| crystal | symmetry | case | functional | remark | result |
|---|---|---|---|---|---|
| Be3Ru8Al3Pb2 | Pm-3m | - | ML-r2SCAN+rVV10 | - | bulk elastic modulus 209 GPa |
| Ca21Al2Si3N36 | Pbcn | - | ML-hybrid DFT (HSE06) | - | estimated band-gap energy 2.72 eV |
| Mg2Zr7Ta2Cu6Pd3(001) surface | P2/m | - | ML-DFT (r2SCAN) | - | E_vac − EF 3.55 eV |
| BaSrY7Ga7O23 | P-1 | - | ML-DFT (r2SCAN) | - | low-frequency dielectric constant 17.4 |
| β-Al0.75Ga1.25O3/β-Al0.25In0.25Ga1.5O3 on β-Al0.5Ga1.5O3(010) | - | - | an ML model of a dielectric-dependent hybrid + SOC | this method failed a lab check | valence band lineup (first layer measured from the second layer) -0.02 eV |
| Cd3BeTe4 | I-42m | Te(Cd), at the chemical potential limit most favorable to the defect | ML-r2SCAN+rVV10 with HSE06 band edges | further charges may be stable | defect formation enthalpy with the Fermi energy at midgap 1.44 eV |
| Ag5Sn | Cmmm | - | ML-DFT (r2SCAN) | - | formation energy 0.02 eV per atom |
| SbAs2SeN3O2 | P21/c | - | ML-DFT (r2SCAN) | - | high-frequency dielectric constant 4.73 |
| MgAg9Ga2(10-1) surface | C2/c | - | ML-DFT (r2SCAN) | - | r²SCAN adsorption energy of OOH 2.92 eV |
| Te4As6Se3S2 | R3m | 300 K | ML-r2SCAN+rVV10 | - | lattice thermal conductivity κ_pure of isotopically pure material 1.18 W m-1 K-1 |
| AlC3N5 | Pnma | (100) surface, from the bulk band edges | ML-DFT (r2SCAN) | - | VBM depth below vacuum 7.05 eV |
| CuNiP2O7 | P2_1/c | - | ML-DFT (r2SCAN) | - | effective hole mass 14.1 mₑ |
| CaHfN2 | P2_1 | - | ML-DFT (r2SCAN) | - | electron effective mass 0.59 mₑ |
| Ge39Se33Si17S11 glass | - | - | an ML model of a learned potential | - | mass density 3.84 g/cm³ |
| BeTiN2 | Pnma | 300 K | ML-DFT (r2SCAN) | - | lattice thermal conductivity κ_pure of isotopically pure material 18.6 W m-1 K-1 |
| La6YScZn6Ag6Ru6 | P6_3/mmc | - | ML-DFT (r2SCAN) | - | formation energy -0.32 eV per atom |